Surrogate-model predictions

Task: estimate the ML-HSE06 result for a nearest-neighbor V_Hf–Al_Si pair in zircon-type HfSiO₄.
Answer: binding energy for neutral pair from neutral constituents (positive = bound) 1.17 eV

Task: estimate the ML-predicted HSE06 result for a nearest-neighbor Sc_Hf–N_O pair in monoclinic HfO₂ (space group No. 14) (remark: shallow levels aren't counted).
Answer: charge-state transition level (5+/4+) referenced to the VBM 0.36 eV

Q: What does estimated HSE06 give for N on O's site next to Sc on Si's site in alpha-quartz SiO2 (space group P3221) (remark: shallow levels aren't counted)?
A: The charge-state transition level (1+/0) referenced to the VBM is 1.73 eV.

Task: estimate the ML-HSE06 result for In on Ge's site next to interstitial H in α-quartz GeO2 (space group P3121).
Answer: binding energy for neutral pair from neutral constituents (positive = bound) 5.21 eV

Task: estimate the ML-predicted HSE06 result for a nearest-neighbor Beᵢ–S_Ge pair in zinc-blende SiGe (ordered alloy phase).
Answer: binding energy for neutral pair from neutral constituents (positive = bound) 0.93 eV

Task: estimate the surrogate r2SCAN result for lutetium hopping between interstitial positions in ZrO₂ (space group No. 14) (monoclinic, q=+3).
Answer: migration barrier 2.11 eV

Task: estimate the ML-predicted HSE06 result for a nearest-neighbor Nᵢ–V_Al pair in AlN.
Answer: binding energy for Fermi level at the conduction band minimum (positive = bound) -1.85 eV

Task: estimate the surrogate HSE06 result for a nearest-neighbor Si_In–Hf_Zn pair in InGaZnO₄ (space group No. 10) (ordered alloy phase).
Answer: binding energy for neutral pair from neutral constituents (positive = bound) -0.23 eV